{"compound": "a-ZrO₂ covered by crystalline W₃Ir, interfacial oxygen 4.5 nm⁻²", "method": "ML-r2SCAN meta-GGA", "remark": "a learned potential made the glass", "unrelaxed W_sep [J/m2]": 3.3}
{"compound": "tetragonal BaWO₄ (101)/rhombohedral GeSb₂Te₄ (0001) junction", "method": "ML-r2SCAN+rVV10", "remark": "this method failed a lab check", "work of separation per unit area [J/m2]": 0.3}
{"compound": "orthorhombic Ga₂ZrO₅", "space_group": "Pnma", "method": "ML-r2SCAN meta-GGA", "remark": "without LO-TO splitting", "maximum zone-center phonon frequency (no LO-TO splitting) [cm-1]": 824}
{"compound": "monoclinic Ca₃HfN₄", "space_group": "Cm", "method": "ML-r2SCAN meta-GGA", "E_form [eV atom⁻¹]": -1.2}